Estimates, from a fitted model

Columns: ML-estimated thermal conductivity [W/(m K)]; ML-estimated volume modulus [GPa]; ML-estimated enthalpy of formation ΔH_f [eV/atom]
Li2ZrOsO6: 3.5, 127, -2.30
AgVS2: 0.9, 82, -0.76
VCoS: 4.8, 144, -0.70
ZrRuSb: 9, 148, -0.72
ZrCoP: 10, 188, -1.19
Er3Al3Bi4Te15: 0.58, 33.7, -0.69
KGaS2: 2.8, 31.5, -1.26
Ta0.2Cs0.8Fe1.23Te3: 0.75, 18.9, -0.48
MgO4SiSr: 2.3, 100, -3.34
Na8GeS6: 1.6, 29.8, -1.21
ZnAlP14 [Pnma]: 4.6, 52, -0.21
Zn0.5Be0.5Se: 9, 76, -0.90
Al3Ir: 10, 150, -0.70
AuH3SF4: 1.0, 14.9, -1.11
K3.6Tl5.4BiTe6: 0.37, 19.4, -0.58
Cd3LaSb3: 1.5, 45.4, -0.46